Estimates for ideal, clean interfaces

* C2/m TaSb2(10-1) on P-6m2 GaSe(0001): estimated r2SCAN+rVV10 (remark: this method failed a lab check: work of separation) work of separation 0.25 J m⁻²
* cubic RbGeI3(100) grown on cubic CdS(100): estimated r2SCAN+rVV10 work of separation 0.38 J m⁻²
* P4/mmm TiAl(101) on Fm-3m CaS(100): estimated r2SCAN+rVV10 (remark: this method failed a lab check: work of separation) work of separation 0.86 J m⁻²
* rhombohedral LiPb(11-20) grown on monoclinic YNbO4(010): estimated r2SCAN+rVV10 (remark: this method failed a lab check: work of separation) work of separation 0.79 J m⁻²
* α-CdP2(100) grown on orthorhombic AlGaN2(010) [wurtzite (10-10)]: estimated r2SCAN+rVV10 work of separation 1.47 J m⁻²
* CrB-type NiB(010) grown on hexagonal Cr2AlC(10-10): estimated r2SCAN+rVV10 work of separation 2.05 J m⁻²
* orthorhombic FeAl6(001) grown on tetragonal HfSiS(001): estimated r2SCAN+rVV10 work of separation 0.7 J m⁻²
* fcc Pd(100) grown on cubic HfN(100): estimated r2SCAN+rVV10 work of separation 3.79 J m⁻²
* P4/mmm CuAu(110) on I4/mmm TiAl3(101): estimated r2SCAN+rVV10 work of separation 3.25 J m⁻²
* cubic GaAs(111)A grown on hexagonal TlInS2(0001): estimated r2SCAN+rVV10 work of separation 0.32 J m⁻²
* film of Sn(100) on thortveitite-structured Sc2Si2O7(110): estimated r2SCAN+rVV10 (remark: this method failed a lab check: a work of adhesion's change between two substrates) work of separation 0.36 J m⁻²
* cubic Ir(111) grown on PbFCl-type BaHCl(001): estimated r2SCAN+rVV10 (remark: this method failed a lab check: work of separation) work of separation 0.73 J m⁻²
* cubic TmAu(110) grown on hexagonal PdTe(10-11): estimated r2SCAN+rVV10 work of separation 2.23 J m⁻²
* orthorhombic CaB2O4(001) grown on tetragonal PbTiO3(100): estimated r2SCAN+rVV10 work of separation 1.15 J m⁻²
* trigonal Sm2O2S(01-11) grown on cubic Si(100): estimated r2SCAN+rVV10 work of separation 1.33 J m⁻²
* film of Pd(001) on Si3N4(10−10) (α-silicon nitride type): estimated r2SCAN+rVV10 (remark: this method failed its lab check) work of separation 2.64 J m⁻²
* cubic LaB6(111) grown on cubic YPt3(111): estimated r2SCAN+rVV10 work of separation 3.92 J m⁻²
* Pm-3m CoAl(110) on Fm-3m Rb2PbCl6(100): estimated r2SCAN+rVV10 (remark: this method failed a lab check: work of separation) work of separation 0.42 J m⁻²
* tetragonal CuAlSe2(101) grown on tetragonal ZnGeP2(101): estimated r2SCAN+rVV10 work of separation 1.37 J m⁻²
* monoclinic MgWO4(110) grown on cubic MgS(100): estimated r2SCAN+rVV10 work of separation 0.89 J m⁻²
* cubic V3Sn(110) grown on cubic BeS(110): estimated r2SCAN+rVV10 (remark: this method failed a lab check: work of separation) work of separation 2.63 J m⁻²
* Fm-3m K2SiF6(110) on R-3m CuAlO2(01-12): estimated r2SCAN+rVV10 work of separation 0.32 J m⁻²
* rhombohedral ZnTiO3(0001) grown on hexagonal K3As(0001): estimated r2SCAN+rVV10 work of separation 1.16 J m⁻²
* rock-salt NaI(100) grown on cubic PbTiO3(100): estimated r2SCAN+rVV10 work of separation 0.44 J m⁻²
* hexagonal NiSb(10-10) grown on rhombohedral ZnTiO3(10-14): estimated r2SCAN+rVV10 (remark: this method failed a lab check: work of separation) work of separation 0.47 J m⁻²
* V(110) on RhSi(110) (FeSi structure): estimated r2SCAN+rVV10 (remark: this method has passed no lab check, and failed one on pairs that react) work of separation 4.34 J m⁻²
* fcc Al(100) grown on rhombohedral NaYS2(10-14): estimated r2SCAN+rVV10 (remark: this method failed a lab check: work of separation) work of separation 0.61 J m⁻²
* tetragonal CuGaSe2(110) grown on cubic Li2Te(111): estimated r2SCAN+rVV10 work of separation 0.35 J m⁻²
* fcc Rh(111) grown on cubic Laves phase PrPt2(100): estimated r2SCAN+rVV10 work of separation 3.87 J m⁻²
* tetragonal PrOCl(001) grown on cubic CsF(100): estimated r2SCAN+rVV10 work of separation 0.32 J m⁻²
* tetragonal CdZnTe2(112) [zincblende (110)] grown on orthorhombic YF3(010): estimated r2SCAN+rVV10 work of separation 0.3 J m⁻²
* film of Sr(111) on Pd-terminated delafossite-structured PdCoO2(0001): estimated r2SCAN+rVV10 (remark: this method has passed no lab check, and failed one on pairs that react) work of separation 2.93 J m⁻²